Neural-network predictions for real and hypothetical materials

With ML-DFT (r2SCAN), we obtain for crystalline W3Os on amorphous HfO2 with 2 O/nm² between them (remark: a learned potential made the glass) a work of separation W$_{sep}$ without relaxation of 3.07 J m⁻².
With an ML model of a dielectric-dependent hybrid+SOC, we obtain for the interface of K$_{0.5}$Ag$_{0.5}$TaO$_3$ with La$_{0.5}$Bi$_{0.5}$Al$_{0.25}$Lu$_{0.75}$O$_3$, pseudomorphic on KTa$_{0.25}$Sb$_{0.75}$O$_3$(001) (remark: this method failed a lab check) a conduction-band offset (La$_{0.5}$Bi$_{0.5}$Al$_{0.25}$Lu$_{0.75}$O$_3$ minus K$_{0.5}$Ag$_{0.5}$TaO$_3$) of 1.19 eV.
Calculations on Ta$_2$PtAl$_3$ [P6$_3$/mmc, hexagonal] with ML-DFT-PBEsol yield a formation enthalpy of -0.66 eV per atom.
Calculations on Pd$_5$Pt$_4$ (010) [C2/m, monoclinic] with ML-DFT (r2SCAN) yield an electron work function of 5.15 eV.